Surrogate-model predictions

monoclinic ZrO2 (space group P21/c), complex of W occupying one Zr site and one Sn atom in place of a host Zr atom at nearest-neighbour separation
functional: ML-predicted HSE06
remark: shallow levels aren't counted
ε(+1/0) − E_V: 3.57 eV

wurtzite GaN, Mo_Ga substitution paired with a N interstitial
functional: ML-predicted HSE06
remark: shallow levels aren't counted
+3/+2 level, VBM-referenced: 0.34 eV

cuprite (Cu2O), Al_Cu-In_Cu pair
functional: surrogate HSE06
remark: shallow levels aren't counted
+2/+1 level relative to the VBM: 0.95 eV

cubic ZnSe, Ba on Zn's site next to P on Se's site
functional: surrogate HSE06
remark: shallow levels aren't counted
E(+1/0) − E_VBM: 0.51 eV

rock-salt MgO, Al_Mg-I_O pair
functional: ML-estimated HSE06
remark: shallow levels aren't counted
+4/+2 ionization level above the VBM: 0.01 eV

θ-Al2O3 (space group C2/m), Cu_Al substitution next to an extra, interstitial H atom
functional: ML-predicted HSE06
remark: shallow levels aren't counted
location of ε(0/-1) above the valence band edge: 2.81 eV

3C-SiC, Si_C-Co_i pair
functional: surrogate HSE06
remark: shallow levels aren't counted
thermodynamic +3/+2 level above the valence band: 0.11 eV

polar orthorhombic HfO2, Ag_Hf-La_Hf pair
functional: ML-HSE06
remark: shallow levels aren't counted
0/-1 ionization level above the VBM: 0.92 eV

wurtzite BeO, first-neighbour pair formed by Ti at a site normally held by Be and a single Cu interstitial
functional: ML-HSE06
remark: shallow levels aren't counted
transition level above valence band (0/-1): 7.2 eV

hexagonal La2O3, C at an interstitial site as a nearest neighbour of Mo at a site normally held by La
functional: ML-estimated HSE06
remark: shallow levels aren't counted
thermodynamic -3/-4 level above the valence band: 5.2 eV

zinc-blende InP, interstitial Cl adjacent to N at a site normally held by P
functional: ML-estimated HSE06
remark: shallow levels aren't counted
transition level above valence band (+1/-1): 0.95 eV

cubic In2O3, Be_In-Ti_In complex
functional: ML-HSE06
remark: shallow levels aren't counted
ε(+2/+1) referenced to the valence band edge: 0.64 eV

β-Ga2O3 (space group C2/m), Y on Ga's site next to interstitial Cl
functional: ML-HSE06
remark: shallow levels aren't counted
(0/-1) level measured from the valence band maximum: 3.43 eV

zinc-blende GaP (space group F-43m), nearest-neighbor pair of W on the Ga site and substitutional N on the P sublattice
functional: ML-HSE06
remark: shallow levels aren't counted
transition level for 0/-1 relative to the VBM: 1.79 eV

wurtzite AlN (space group P63mc), La atom occupying an Al site paired with a La_Al substitution
functional: surrogate HSE06
remark: shallow levels aren't counted
transition level above valence band (0/-1): 5.59 eV

diamond-cubic Ge (space group Fd-3m), complex of a single Bi atom replacing Ge and the Ge monovacancy at nearest-neighbour separation
functional: ML-estimated HSE06
remark: shallow levels aren't counted
-1/-2 level relative to the VBM: 0.42 eV

fluorite CaF2, complex of C at a F site and an Y_Ca substitution
functional: ML-estimated HSE06
remark: shallow levels aren't counted
transition level above valence band (+2/+1): 4.05 eV

tetragonal SrTiO3, nearest-neighbor pair of a nitrogen atom at an interstitial site and aluminum in place of one titanium atom
functional: surrogate HSE06
remark: shallow levels aren't counted
transition level above valence band (+3/+2): 0.46 eV

zinc-blende SiGe (space group F-43m), Bi_Ge-V_Ge pair, an ordered alloy
functional: ML-predicted HSE06
remark: shallow levels aren't counted
ε(0/-1) referenced to the valence band edge: 0.41 eV

zinc-blende ZnS, first-neighbour pair formed by substitutional Li on the Zn site and Ba occupying one Zn site
functional: ML-estimated HSE06
remark: shallow levels aren't counted
0/-1 level relative to the VBM: 0.21 eV

hexagonal BN, Ni replacing a B atom beside a Nb atom occupying a B site
functional: ML-HSE06
remark: shallow levels aren't counted
transition level for +1/0 relative to the VBM: 2.38 eV

zinc-blende GaAs, Fe_Ga-Ti_Ga pair
functional: ML-HSE06
remark: shallow levels aren't counted
ε(0/-1) above the valence band maximum: 0.94 eV

silicon, nearest-neighbour pair of substitutional Sc on the Si site and the Sc_Si substitutional defect
functional: ML-estimated HSE06
remark: shallow levels aren't counted
energy of the +1/0 transition above the valence band top: 0.17 eV

litharge-type SnO, Mn on Sn's site next to interstitial Cr
functional: estimated HSE06
remark: shallow levels aren't counted
thermodynamic +2/+1 level above the valence band: 0.32 eV

hafnon, HfSiO4, lanthanum substituting for silicon next to tin in place of one silicon atom
functional: ML-predicted HSE06
remark: shallow levels aren't counted
ε(+1/0) referenced to the valence band edge: 1.06 eV

rutile GeO2, interstitial H atom paired with the Be interstitial at nearest-neighbour distance
functional: ML-predicted HSE06
remark: shallow levels aren't counted
transition level above valence band (+3/+1): 3.33 eV

Hf0.5Zr0.5O2 in hafnia's polar orthorhombic form, with Hf and Zr in alternate (001) planes, Ba_Hf-In_Zr pair
functional: ML-estimated HSE06
remark: shallow levels aren't counted
0/-1 charge-state transition energy above the VBM: 0.94 eV

α-quartz SiO2, extra F atom between lattice sites adjacent to a single Sc atom replacing Si
functional: surrogate HSE06
remark: shallow levels aren't counted
transition level above valence band (-1/-2): 3.43 eV

InGaZnO4 (space group P2/m), Fe interstitial beside a Sn atom occupying a Ga site, an ordered alloy
functional: ML-HSE06
remark: shallow levels aren't counted
transition level above valence band (+4/+3): 0.2 eV

bulk 2H-MoS2, Fe at an interstitial site with a single Mo vacancy as its nearest neighbour
functional: estimated HSE06
remark: shallow levels aren't counted
position of the +1/0 level above the VBM: 0.14 eV

cubic BAs (space group F-43m), nearest-neighbor pair of a Cl interstitial and substitutional Al on the B sublattice
functional: surrogate HSE06
remark: shallow levels aren't counted
+1/0 thermodynamic level (from VBM): 0.93 eV

ZrSiO4 (space group I41/amd), Hf_Si-Ni_i pair
functional: ML-estimated HSE06
remark: shallow levels aren't counted
transition level above valence band (+1/0): 3.57 eV